Estimated by a model fitted to DFT

A complex of nitrogen at an oxygen site and a cobalt interstitial in theta-Al2O3 was studied in surrogate HSE06, where its binding energy of the pair in charge state 0 equals 1.1 eV.

Within ML-estimated HSE06, one S atom in place of a host C atom and the Na interstitial side by side in 4H-SiC is found to have a binding energy of the complex formed via S_C(+1) + Na_i(+1) → S_C–Na_i(+2) of -0.25 eV.

Within surrogate HSE06, substitutional N on the O site and Fe at a site normally held by Hf on neighbouring sites in o-HfO2 in Pca21 is found to have a binding energy (attraction positive) for Fe_Hf(-1) + N_O(+2) → Fe_Hf–N_O(+1) of 1.36 eV.

Within ML-estimated HSE06, a single Cu interstitial and a single Mn atom replacing Ga on neighbouring sites in wurtzite GaN is found to have a reaction energy gain for Mn_Ga(+1) + Cu_i(+1) → Mn_Ga–Cu_i(+2) of 0.38 eV.

K occupying one In site adjacent to F at an interstitial site in InGaZnO4 in P2/m (an ordered alloy) was studied in estimated HSE06, where its binding energy associated with K_In(0) + F_i(+1) → K_In–F_i(+1) equals 1.34 eV.

Within ML-HSE06, P at a site normally held by O next to Te at a site normally held by O in rock-salt MgO is found to have a binding energy (positive if they attract) (Fermi level at the valence band's top) of -1.07 eV.

The first-neighbour pair formed by As occupying one Si site and the Ga_O substitutional defect in alpha-quartz SiO2 was studied in surrogate HSE06, where its fixed-charge binding energy (q = +2) equals 1.35 eV.

A nearest-neighbor pair of Te replacing an O atom and Ba replacing a Zr atom in monoclinic ZrO2 in P21/c was studied in surrogate HSE06, where its binding energy (positive if they attract) (Fermi level at the host's own trapped hole's level) equals 1.28 eV.

Zr on Zn's site next to interstitial C in wurtzite ZnO was studied in ML-predicted HSE06, where its reaction energy gain for Zr_Zn(+2) + C_i(0) → Zr_Zn–C_i(+2) equals 0.36 eV.

Te on Si's site next to interstitial vanadium (V, which isn't a vacancy) in diamond cubic Si in Fd-3m was studied in estimated HSE06, where its binding energy (positive if they attract) (Fermi level at the conduction band's bottom) equals 0.98 eV.

Ag on Si's site next to As on O's site in orthorhombic Si2N2O was studied in ML-estimated HSE06, where its binding energy with the Fermi level at the conduction band's bottom equals -1.15 eV.

Within ML-HSE06, the Mg-on-Zr substitution with the La-on-Zr substitution as its nearest neighbour in ZrSiO4 in I41/amd is found to have a binding energy (positive if they attract) (La_Zr(0) + Mg_Zr(0) → La_Zr–Mg_Zr(0)) of 0.86 eV.